The following values are all machine-learning estimates of the named functional's results, rather than calculations or measurements. Some random noise has been added.

Applied to a film of TiN (001) on TaN (110) (rock salt type) with S at 0.17 monolayer coverage at the interface (remark: not checked against measurements), surrogate DFT (r2SCAN) gives the relaxed separation energy per unit area as about 0.18 J m-2.
With surrogate DFT (r2SCAN), the relaxed separation work for Pt (001) bonded to TiSi2 (001) (C54 type) with 13.6 atoms/nm² of B in between (remark: not checked against measurements) is 2.07 J m-2.
The table lists the surrogate r2SCAN+rVV10 separation energy per unit area (after relaxation, impurity kept on the side that minimizes the energy) for La (111) on Hf-terminated orthorhombic perovskite-type SrHfO3 (010) with B at a coverage of 2.50 ML trapped beneath the film (remark: this method failed a lab check: a work of adhesion's change between two substrates) as about 0.74 J m-2.
Q: What is the surrogate r2SCAN+rVV10 work of separation (relaxed separated slabs minus the joined interface, per unit area, with the impurity on its preferred side) for the Au (001)/rutile-type SnO2 (100) interface after the addition of 7.7 O atoms per square nanometre (remark: this method failed a lab check: a work of adhesion's change between two substrates)? A: 0.8 J m-2.
Surrogate r2SCAN+rVV10 predicts the relaxed separation energy per unit area for Sr (111) on TiAl-terminated antiperovskite-type Ti3AlC (001) with a sheet density of 5.1e14 N atoms per cm² trapped beneath the film (remark: this method has passed no lab check, and failed one on pairs that react) to be 1.3 J m-2.
Using surrogate r2SCAN+rVV10, we find that the relaxed work of adhesion for an interface holding F at a dose of 1.1e15 cm^-2 between CuAu (101) and anti-CdI2-type Ta2C (01-11) (remark: this method has passed no lab check, and failed one on pairs that react) is 0.27 J m-2.
For Al2O3 (0001) (corundum type) covered first with an amount of Ti equivalent to 0.43 ML and then with Bi (0001) (remark: this method failed a lab check: a work of adhesion's change between two substrates), surrogate r2SCAN+rVV10 gives the film-substrate work of separation (including relaxation, with the impurity remaining on the surface where it is more stable) as 1.15 J m-2.
[surrogate DFT (r2SCAN)] The relaxed interfacial work of separation for the Fe (110)-on-Pd-terminated delafossite-type PdCoO2 (0001) interface carrying B at a dose of 5.8e14 cm^-2 (remark: not checked against measurements) is 4.71 J m-2.
